Crystal	Space group	System	Functional	Remark	Result
VRh	Cmmm	Vac_Rh⁰, μ_Rh at the Rh-rich limit	ML-r2SCAN	-	change in net magnetic moment 0.0 μ_B
NbSi2	Fddd	(111) surface	ML-r2SCAN	-	isotropic surface stress f (tensile positive) 1.8 N/m
FeP2O6	Pbcn	Ni_i	ML-r2SCAN, against HSE06's band edges	-	min(E_T − E_V, E_C − E_T) for the deepest defect level 2.0 eV
Cs2LaPt4Sn3	R32	-	ML-r2SCAN	-	ħω_p (intraband, unscreened) 2.6 eV
Y2ScNbO7	P3	-	ML-HSE06	-	calculated density 5.2 g/cm3
pyrochlore Nd2Zr2O7	-	-	ML-r2SCAN+rVV10	-	11 component of the elastic stiffness tensor in Voigt notation 308 GPa
CuIn6Bi2	P-62m	-	ML-r2SCAN+rVV10	-	ε_2^inter(0.5 eV) 146
Y3Bi2Sb	P-3m1	-	ML-r2SCAN+rVV10	-	bulk modulus 62 GPa
La2Hg3	Pmm2	-	ML-r2SCAN	-	ħω_p (intraband, unscreened) 3.0 eV
Al6Co2P6Ru2S	R-3m	-	ML-r2SCAN	-	cohesive energy 4.5 eV per atom
SrMn8S16	P-3m1	-	ML-r2SCAN+rVV10	-	spin polarization at the Fermi level 97 %
a-(ZrO2)0.61(WO3)0.22(HfO2)0.1(TeO2)0.07	-	-	ML-r2SCAN with HSE06's shift	a learned potential made the glass; this method failed a lab check	index of refraction (n) for 633 nm light 2.11
La24In7AlO48	Cm	(111) surface	ML-r2SCAN	-	predicted E_gap at the surface 2.7 eV
Ti5MoIr4	P4/mmm	-	ML-r2SCAN	-	−Re(ε)/Im(ε) at a wavelength of 633 nm 0.0
Li5Sc2Cd5In3Se15	P-1	calculated at 300 K	ML-r2SCAN+rVV10	-	lattice thermal conductivity including grain-boundary scattering (100 nm grains) 1.1 W m-1 K-1
BaCr2Se4	I4/m	-	ML-r2SCAN+rVV10	-	magnetisation μ_0M 0.39 T